{"formula": "CuZn(110) in contact with Y₂O₃(110)", "xc": "ML-r2SCAN+rVV10", "remark": "this method failed a lab check", "ideal work of separation (W_sep) [J/m2]": 1.1}
{"formula": "Au(111) in contact with AlF₃(112̄0)", "xc": "ML-r2SCAN+rVV10", "remark": "this method failed a lab check", "ideal work of separation (W_sep) [J/m2]": 0.2}
{"formula": "CoAl(110) in contact with TaB(111)", "xc": "ML-r2SCAN+rVV10", "remark": "this method failed a lab check", "ideal work of separation (W_sep) [J/m2]": 4.3}
{"formula": "NiAl(110) in contact with Pb-terminated PbTiO₃(100)", "xc": "ML-r2SCAN+rVV10", "remark": "this method failed a lab check", "ideal work of separation (W_sep) [J/m2]": 0.8}
{"formula": "Cd(0001) on AlN(11−20) (wurtzite structure)", "xc": "ML-r2SCAN+rVV10", "remark": "this method failed a lab check", "ideal work of separation (W_sep) [J/m2]": 0.9}
{"formula": "V(110) in contact with RuO₂(110)", "xc": "ML-r2SCAN+rVV10", "remark": "this method failed a lab check", "ideal work of separation (W_sep) [J/m2]": 5.4}
{"formula": "Cu(001) in contact with V₂C(110)", "xc": "ML-r2SCAN+rVV10", "remark": "this method failed a lab check", "ideal work of separation (W_sep) [J/m2]": 3.5}
{"formula": "Ir(001) on GaN(10−10) (wurtzite structure)", "xc": "ML-r2SCAN+rVV10", "remark": "this method failed a lab check", "ideal work of separation (W_sep) [J/m2]": 2.9}
{"formula": "Au(111) in contact with Ca-terminated CaSnO₃(010)", "xc": "ML-r2SCAN+rVV10", "remark": "this method failed a lab check", "ideal work of separation (W_sep) [J/m2]": 0.8}
{"formula": "Cu(111) in contact with BaF₂(110)", "xc": "ML-r2SCAN+rVV10", "remark": "this method failed a lab check", "ideal work of separation (W_sep) [J/m2]": 0.4}
{"formula": "W(110) in contact with LaGaO₃(120)", "xc": "ML-r2SCAN+rVV10", "remark": "this method failed a lab check", "ideal work of separation (W_sep) [J/m2]": 2.1}
{"formula": "Zn(0001) in contact with NbO(110)", "xc": "ML-r2SCAN+rVV10", "remark": "this method failed a lab check", "ideal work of separation (W_sep) [J/m2]": 2.3}
{"formula": "Ir(111) on YSi(010) (CrB structure)", "xc": "ML-r2SCAN+rVV10", "remark": "this method failed a lab check", "ideal work of separation (W_sep) [J/m2]": 3.6}
{"formula": "Ag(001) in contact with KTaO₃(110)", "xc": "ML-r2SCAN+rVV10", "remark": "this method failed a lab check", "ideal work of separation (W_sep) [J/m2]": 0.6}
{"formula": "Pt(001) in contact with WSi₂(110)", "xc": "ML-r2SCAN+rVV10", "remark": "this method failed a lab check", "ideal work of separation (W_sep) [J/m2]": 5.0}
{"formula": "TiAl(101) in contact with CdF₂(111)", "xc": "ML-r2SCAN+rVV10", "remark": "this method failed a lab check", "ideal work of separation (W_sep) [J/m2]": 1.6}
{"formula": "Os(0001) in contact with LaB₆(111)", "xc": "ML-r2SCAN+rVV10", "remark": "this method failed a lab check", "ideal work of separation (W_sep) [J/m2]": 3.0}
{"formula": "Pd(111) in contact with Nb₂C(011̄2)", "xc": "ML-r2SCAN+rVV10", "remark": "this method failed a lab check", "ideal work of separation (W_sep) [J/m2]": 4.2}
{"formula": "W(110) in contact with ZnO(101̄0)", "xc": "ML-r2SCAN+rVV10", "remark": "this method failed a lab check", "ideal work of separation (W_sep) [J/m2]": 2.4}
{"formula": "K(110) in contact with ScN(001)", "xc": "ML-r2SCAN+rVV10", "remark": "this method failed a lab check", "ideal work of separation (W_sep) [J/m2]": 0.4}
{"formula": "In(101) in contact with LiTaO₃(101̄0)", "xc": "ML-r2SCAN+rVV10", "remark": "this method failed a lab check", "ideal work of separation (W_sep) [J/m2]": 0.5}
{"formula": "Sc(0001) in contact with MoN-terminated MoN(112̄0)", "xc": "ML-r2SCAN+rVV10", "remark": "this method failed a lab check", "ideal work of separation (W_sep) [J/m2]": 4.5}
{"formula": "Ta(110) in contact with B-terminated ReB₂(0001)", "xc": "ML-r2SCAN+rVV10", "remark": "this method failed a lab check", "ideal work of separation (W_sep) [J/m2]": 5.3}
{"formula": "Be(0001) in contact with Mo₂N(001)", "xc": "ML-r2SCAN+rVV10", "remark": "this method failed a lab check", "ideal work of separation (W_sep) [J/m2]": 3.2}
{"formula": "Ag(111) in contact with V₂C(111)", "xc": "ML-r2SCAN+rVV10", "remark": "this method failed a lab check", "ideal work of separation (W_sep) [J/m2]": 2.3}
{"formula": "K(110) in contact with LaB₆(111)", "xc": "ML-r2SCAN+rVV10", "remark": "this method failed a lab check", "ideal work of separation (W_sep) [J/m2]": 0.7}
{"formula": "Ca(001) on Sr-ended SrZrO3(101) (orthorhombic perovskite structure)", "xc": "ML-r2SCAN+rVV10", "remark": "this method failed a lab check", "ideal work of separation (W_sep) [J/m2]": 1.0}
{"formula": "Pb(001) on B-ended HfB2(0001) (aluminium diboride structure)", "xc": "ML-r2SCAN+rVV10", "remark": "this method failed a lab check", "ideal work of separation (W_sep) [J/m2]": 2.0}
{"formula": "Sb(0001) on Pd2Si(0001) (Fe2P structure)", "xc": "ML-r2SCAN+rVV10", "remark": "this method failed a lab check", "ideal work of separation (W_sep) [J/m2]": 1.2}
{"formula": "Pt₃Sn(111) in contact with ε-TaN-structured TaN(101̄1)", "xc": "ML-r2SCAN+rVV10", "remark": "this method failed a lab check", "ideal work of separation (W_sep) [J/m2]": 3.1}
{"formula": "Rh(001) in contact with W₅Si₃(101)", "xc": "ML-r2SCAN+rVV10", "remark": "this method failed a lab check", "ideal work of separation (W_sep) [J/m2]": 5.3}
{"formula": "Cu(111) in contact with C54-structured TiSi₂(111)", "xc": "ML-r2SCAN+rVV10", "remark": "this method failed a lab check", "ideal work of separation (W_sep) [J/m2]": 2.8}